## Y0.5Bi0.5ScO3/CaSnO3 on Sr0.5Pb0.5Zr0.75Ti0.25O3(001)
an ML model of a dielectric-dependent hybrid + spin-orbit coupling results
remark: this method failed a lab check
hole barrier from the first layer into the second: 1.59 eV

## PbHfO₃/SrZrₓHf₁₋ₓO₃ (x = 0.25) heterojunction, strained to KTaO₃ (001)
an ML model of a dielectric-dependent hybrid + spin-orbit coupling results
remark: this method failed a lab check
hole barrier from the first layer into the second: 1.19 eV

## β-Al0.25In0.5Ga1.25O3/β-In0.25Ga1.75O3 on β-Ga2O3(001)
an ML model of a dielectric-dependent hybrid + spin-orbit coupling results
remark: this method failed a lab check
hole barrier from the first layer into the second: 0.17 eV

## SrSnO3/Ba0.5Sr0.5HfO3 on LaScO3(001)
an ML model of a dielectric-dependent hybrid + spin-orbit coupling results
remark: this method failed a lab check
hole barrier from the first layer into the second: -0.15 eV

## β-Al0.25In0.25Ga1.5O3/β-Al1.5In0.25Ga0.25O3 on β-Al0.5Ga1.5O3(001)
an ML model of a dielectric-dependent hybrid + spin-orbit coupling results
remark: this method failed a lab check
hole barrier from the first layer into the second: 0.32 eV

## NaTaₓSb₁₋ₓO₃ (x = 0.5)/CaZrO₃ heterojunction, strained to La₀.₅Bi₀.₅LuO₃ (001)
an ML model of a dielectric-dependent hybrid + spin-orbit coupling results
remark: this method failed a lab check
hole barrier from the first layer into the second: 0.11 eV

## β-(InₓGa₁₋ₓ)₂O₃ (x = 0.25)/β-Al₀.₇₅In₀.₅Ga₀.₇₅O₃ heterojunction, strained to β-Al₀.₂₅Ga₁.₇₅O₃ (010)
an ML model of a dielectric-dependent hybrid + spin-orbit coupling results
remark: this method failed a lab check
hole barrier from the first layer into the second: 0.00 eV

## BaSn0.5Ti0.5O3/SrZr0.75Hf0.25O3 on BaZr0.25Ti0.75O3(001)
an ML model of a dielectric-dependent hybrid + spin-orbit coupling results
remark: this method failed a lab check
hole barrier from the first layer into the second: 0.27 eV

## SrSnO₃/SrₓPb₁₋ₓTiO₃ (x = 0.5) heterojunction, strained to NdScO₃ (001)
an ML model of a dielectric-dependent hybrid + spin-orbit coupling results
remark: this method failed a lab check
hole barrier from the first layer into the second: -1.65 eV

## PbZrO3/LaGa0.75Sc0.25O3 on PbSnO3(001)
an ML model of a dielectric-dependent hybrid + spin-orbit coupling results
remark: this method failed a lab check
hole barrier from the first layer into the second: 0.86 eV

## β-AlGaO₃/β-Al₀.₇₅In₀.₅Ga₀.₇₅O₃ heterojunction, strained to β-Al₀.₇₅Ga₁.₂₅O₃ (010)
an ML model of a dielectric-dependent hybrid + spin-orbit coupling results
remark: this method failed a lab check
hole barrier from the first layer into the second: -0.11 eV

## BaSnₓGe₁₋ₓO₃ (x = 0.5)/NaSbO₃ heterojunction, strained to LaScO₃ (001)
an ML model of a dielectric-dependent hybrid + spin-orbit coupling results
remark: this method failed a lab check
hole barrier from the first layer into the second: 0.39 eV

## β-(AlₓGa₁₋ₓ)₂O₃ (x = 0.625)/β-(AlₓGa₁₋ₓ)₂O₃ (x = 0.375) heterojunction, strained to β-Ga₂O₃ (001)
an ML model of a dielectric-dependent hybrid + spin-orbit coupling results
remark: this method failed a lab check
hole barrier from the first layer into the second: -0.14 eV

## β-(AlₓGa₁₋ₓ)₂O₃ (x = 0.75)/β-AlInₓGa₁₋ₓO₃ (x = 0.5) heterojunction, strained to β-AlSc₀.₂₅Ga₀.₇₅O₃ (001)
an ML model of a dielectric-dependent hybrid + spin-orbit coupling results
remark: this method failed a lab check
hole barrier from the first layer into the second: -0.45 eV

## BaₓCa₁₋ₓSnO₃ (x = 0.5)/NaSbO₃ heterojunction, strained to Ba₀.₅Pb₀.₅TiO₃ (001)
an ML model of a dielectric-dependent hybrid + spin-orbit coupling results
remark: this method failed a lab check
hole barrier from the first layer into the second: -0.01 eV

## La0.5Bi0.5ScO3/Sr0.5Ca0.5Sn0.5Ti0.5O3 on LaGa0.5Sc0.5O3(001)
an ML model of a dielectric-dependent hybrid + spin-orbit coupling results
remark: this method failed a lab check
hole barrier from the first layer into the second: 1.27 eV

## Sr0.5Ca0.5Zr0.5Ti0.5O3/AgTa0.5Nb0.5O3 on KTaO3(001)
an ML model of a dielectric-dependent hybrid + spin-orbit coupling results
remark: this method failed a lab check
hole barrier from the first layer into the second: -0.93 eV

## KₓAg₁₋ₓNbO₃ (x = 0.5)/SrZrₓTi₁₋ₓO₃ (x = 0.25) heterojunction, strained to Sr₀.₅Pb₀.₅ZrO₃ (001)
an ML model of a dielectric-dependent hybrid + spin-orbit coupling results
remark: this method failed a lab check
hole barrier from the first layer into the second: 0.26 eV

## NaNbO₃/LaAlO₃ heterojunction, strained to K₀.₅Na₀.₅TaO₃ (001)
an ML model of a dielectric-dependent hybrid + spin-orbit coupling results
remark: this method failed a lab check
hole barrier from the first layer into the second: 0.00 eV

## LaScO₃/SrZrₓHf₁₋ₓO₃ (x = 0.5) heterojunction, strained to KNbO₃ (001)
an ML model of a dielectric-dependent hybrid + spin-orbit coupling results
remark: this method failed a lab check
hole barrier from the first layer into the second: 0.54 eV

## KTaₓNb₁₋ₓO₃ (x = 0.25)/SrSnO₃ heterojunction, strained to Ca₀.₅Pb₀.₅SnO₃ (001)
an ML model of a dielectric-dependent hybrid + spin-orbit coupling results
remark: this method failed a lab check
hole barrier from the first layer into the second: 0.70 eV

## CaZrO₃/K₀.₅Na₀.₅Ta₀.₂₅Nb₀.₇₅O₃ heterojunction, strained to KTaO₃ (001)
an ML model of a dielectric-dependent hybrid + spin-orbit coupling results
remark: this method failed a lab check
hole barrier from the first layer into the second: -0.49 eV

## KTa0.5Sb0.5O3/SrZr0.5Hf0.5O3 on KTaO3(001)
an ML model of a dielectric-dependent hybrid + spin-orbit coupling results
remark: this method failed a lab check
hole barrier from the first layer into the second: -0.15 eV

## LaGaₓSc₁₋ₓO₃ (x = 0.25)/LaAlₓSc₁₋ₓO₃ (x = 0.5) heterojunction, strained to K₀.₅Na₀.₅Ta₀.₂₅Nb₀.₇₅O₃ (001)
an ML model of a dielectric-dependent hybrid + spin-orbit coupling results
remark: this method failed a lab check
hole barrier from the first layer into the second: 0.04 eV

## La0.5Bi0.5ScO3/NaTaO3 on SrTiO3(001)
an ML model of a dielectric-dependent hybrid + spin-orbit coupling results
remark: this method failed a lab check
hole barrier from the first layer into the second: 1.16 eV

## β-Ga₂O₃/β-AlₓIn₁₋ₓGaO₃ (x = 0.5) heterojunction, strained to β-Al₁.₅Ga₀.₅O₃ (010)
an ML model of a dielectric-dependent hybrid + spin-orbit coupling results
remark: this method failed a lab check
hole barrier from the first layer into the second: -0.30 eV

## PbHfₓTi₁₋ₓO₃ (x = 0.25)/SrₓCa₁₋ₓSnO₃ (x = 0.5) heterojunction, strained to Y₀.₅Bi₀.₅ScO₃ (001)
an ML model of a dielectric-dependent hybrid + spin-orbit coupling results
remark: this method failed a lab check
hole barrier from the first layer into the second: 1.74 eV

## SrHfO3/BiInO3 on Ba0.5Sr0.5HfO3(001)
an ML model of a dielectric-dependent hybrid + spin-orbit coupling results
remark: this method failed a lab check
hole barrier from the first layer into the second: -1.21 eV

## β-AlIn0.25Ga0.75O3/β-Ga2O3 on β-Al0.25Ga1.75O3(010)
an ML model of a dielectric-dependent hybrid + spin-orbit coupling results
remark: this method failed a lab check
hole barrier from the first layer into the second: -0.06 eV

## KNbO3/NaTaO3 on KTa0.5Nb0.5O3(001)
an ML model of a dielectric-dependent hybrid + spin-orbit coupling results
remark: this method failed a lab check
hole barrier from the first layer into the second: 0.20 eV

## LaLuO₃/PbSnO₃ heterojunction, strained to Sr₀.₅Pb₀.₅SnO₃ (001)
an ML model of a dielectric-dependent hybrid + spin-orbit coupling results
remark: this method failed a lab check
hole barrier from the first layer into the second: -0.17 eV

## KₓAg₁₋ₓTaO₃ (x = 0.5)/PbTiO₃ heterojunction, strained to LaSc₀.₇₅In₀.₂₅O₃ (001)
an ML model of a dielectric-dependent hybrid + spin-orbit coupling results
remark: this method failed a lab check
hole barrier from the first layer into the second: -0.85 eV